All values below are estimates from a machine-learned model of what the named method would give, not calculations or measurements. Some random noise has been added.

In this work, the interface segregation energy (lowest-energy interface site minus semiconductor bulk site) for C on a host lattice site located at the Si(001)/amorphous Sc0.9Al0.1O1.5 boundary (remark: an idealized interface; a learned potential made the glass) at the ML-estimated r2SCAN level is -1.15 eV.
For the BaGe/Si(001) interface with an extra Co atom between lattice sites (remark: an idealized interface), ML-estimated r2SCAN gives the best-site segregation energy as -1.0 eV.
At the ML-estimated r2SCAN level, the dopant segregation energy for Sb occupying one Ge site at the interface between Mo3Ge and Ge(111) (remark: an idealized interface) is -1.5 eV.
What does ML-estimated r2SCAN give for the segregation energy (minimum dopant energy over interface sites minus its energy within the semiconductor) of the S-on-Si substitution sitting between the Zr5Ge3 film and the SiGe(001) surface (remark: an idealized interface)? -3.17 eV.
For reference, the ML-estimated r2SCAN energy of segregation (dopant at the optimal interface site minus dopant in the semiconductor) for the Pt interstitial at the interface of Si(001) with an overlayer of amorphous Hf2La2O7 (remark: an idealized interface; a learned potential made the glass) is about -0.6 eV.
The ML-estimated r2SCAN segregation energy per dopant atom for Te on the Si sublattice located at the SiGe(001)/In boundary (remark: an idealized interface) is -1.4 eV.
Q: What is the ML-estimated r2SCAN segregation energy (best interface site versus semiconductor bulk, negative values favour pile-up) for the Sc interstitial at the Ge(110) face beneath a layer of La (fcc) (remark: an idealized interface)? A: -3.04 eV.
For an extra Pd atom between lattice sites at an interface site in the amorphous HfO2/Ge(001) stack (remark: an idealized interface; a learned potential made the glass), ML-estimated r2SCAN gives the bulk-to-interface segregation energy as 0.1 eV.
When the P-on-Si substitution at the interface that Si(001) forms with amorphous Zr0.6Tm0.4O1.54N0.17 (remark: an idealized interface; a learned potential made the glass) is treated with ML-estimated r2SCAN, the segregation energy (final minus initial energy as the dopant leaves the semiconductor interior for the best interface site) is -1.3 eV.
